A fitted model's guesses for possibly hypothetical materials (not simulated directly):

At the ML-r²SCAN level, orthorhombic BaRuZn3 in Imma, #74 shows a plasma frequency of 2.81 eV. According to ML-r²SCAN, orthorhombic HfV2Ge in Cmcm, #63 has a plasma frequency of 2.81 eV. According to ML-r2SCAN+rVV10, orthorhombic NbW3S8 in Pmm2, #25 has a plasma frequency of 1.71 eV. According to ML-r2SCAN, from the Fermi surface, tetragonal Hf4SiIn3 in I4/mmm, #139 has a mean plasma frequency of 3.90 eV. At the ML-r2SCAN+rVV10 level, monoclinic V4Cu3Sb3P5 in C2/m, #12 shows a plasma frequency of 2.23 eV. At the ML-r²SCAN level, PrCu4Al in P-6m2 shows a plasma frequency of 4.75 eV. According to ML-r2SCAN+rVV10, orthorhombic Y6CoTe2 in Amm2, #38 has a plasma frequency of 1.66 eV. At the ML-r²SCAN level, WCo3Al2 in P4/mmm shows a plasma frequency of 4.19 eV. According to ML-r²SCAN, rhombohedral BaMg4In4Sn8 in R3m, #160 has a plasma frequency of 3.58 eV. According to ML-r²SCAN, MnNi3Al4 in P4/mmm has a plasma frequency of 4.98 eV. At the ML-r²SCAN level, orthorhombic Fe2Ni2Si in Immm, #71 shows a plasma frequency of 5.30 eV. At the ML-r²SCAN level, monoclinic LaZrOSe2 in C2/m, #12 shows a plasma frequency of 2.06 eV.